Surrogate-model predictions

Crystal	Functional	Remark	Work of separation [J/m²]
I4/mmm Hf3Te2(001) deposited on Pm-3m Cu3Au(110)	estimated r2SCAN+rVV10	-	1.04
Pm-3m TiRu(110) on P42/mnm MgH2(101)	estimated r2SCAN+rVV10	this method failed a lab check: work of separation	2.47
Pnnm NiSb2(101) deposited on Pa-3 MgSe2(110)	estimated r2SCAN+rVV10	this method failed a lab check: work of separation	0.71
Pm-3m ScAl3(100) deposited on I4/mcm V5Si3(100)	estimated r2SCAN+rVV10	-	3.57
Pnnm Zr2Se(100) deposited on Pnnm NiSb2(010)	estimated r2SCAN+rVV10	-	1.17
Amm2 La4O4Se3(100) deposited on C2/m BiSe2(10-1)	estimated r2SCAN+rVV10	-	0.77
P-6m2 MoC(10-10) deposited on P-4m2 AlInAs2(112) [zincblende (110)]	estimated r2SCAN+rVV10	this method failed a lab check: work of separation	1.77
Ni(001) on rock salt-type ZrC(110)	estimated r2SCAN+rVV10	this method has passed no lab check, and failed one on pairs that react	4.62
C2/c Cu6Sn5(100) deposited on Pnma Ca2Si(011)	estimated r2SCAN+rVV10	this method failed a lab check: work of separation	1.94
Pmc2_1 AlInN2(010) [wurtzite (10-10)] deposited on P2_12_12_1 BaSiO3(001)	estimated r2SCAN+rVV10	-	1.41
Pm-3m MgAg(110) deposited on Fm-3m Th(111)	estimated r2SCAN+rVV10	-	1.95
Fm-3m Ir(110) deposited on Pnma PbBi2S4(001)	estimated r2SCAN+rVV10	this method failed a lab check: work of separation	2.59
P4_2/mnm MoO2(100) deposited on Pm-3m PaIr3(100)	estimated r2SCAN+rVV10	-	2.37
Fm-3m ZrC(100) on Pnma GaO2H(100)	estimated r2SCAN+rVV10	this method failed a lab check: work of separation	0.71
R-3m RbTbS2(10-14) deposited on P2_1/m HfS3(001)	estimated r2SCAN+rVV10	-	0.29
Fd-3m ZnFe2O4(100) deposited on I4_1/amd BaCu2O2(001)	estimated r2SCAN+rVV10	-	1.98